a-HfSiO4–Hf3Zn interface; ML-DFT (r2SCAN) (remark: a learned potential made the glass); ideal work of separation with unrelaxed surfaces: 2.48 J/m^2
amorphous 81.8B2O3·18.2SrO; ML-r²SCAN+rVV10 (remark: a learned potential made the glass); gravimetric density: 2.37 g/cm³
(0001)-oriented BaTiIr2O7 surface (space group P6_3mc); ML-DFT (r2SCAN); surface energy γ: 0.92 J/m^2
amorphous 45.4Al2O3·22.7Ta2O5·31.9SiO2; an ML model of a learned potential; specific mass: 4.22 g/cm³
Ba3AlO5 (space group Pm), (010) surface; ML-DFT (r2SCAN); ionization potential (IP): 3.26 eV
ZnGa2Fe2Pd7 (space group R-3m); ML-DFT (r2SCAN); modulus of elasticity in shear: 45.4 GPa
La2Al6Ni6SnRh3 (space group R3m); ML-DFT (r2SCAN); predicted band gap: 0.00 eV
C15H8ClFO2 (space group P-1), T/K = 300; ML-DFT (r2SCAN); isotopically pure lattice thermal conductivity: 1.67 W m-1 K-1